{"formula": "NaAg2Tl", "sg": "Pmma", "case": "(001) slab", "xc": "ML-r2SCAN", "surface energy [J/m²]": 0.36}
{"formula": "HfZr5Zn4", "sg": "P4/mmm", "case": "(101) slab", "xc": "ML-r²SCAN+rVV10", "surface energy [J/m²]": 2.10}
{"formula": "GdMoCr2O8", "sg": "Imm2", "case": "(310) slab", "xc": "ML-r²SCAN+U", "surface energy [J/m²]": 0.97}
{"formula": "Fe4Ni2IrAu", "sg": "P63/mmc", "case": "(11-24) surface", "xc": "ML-r2SCAN", "surface energy [J/m²]": 2.07}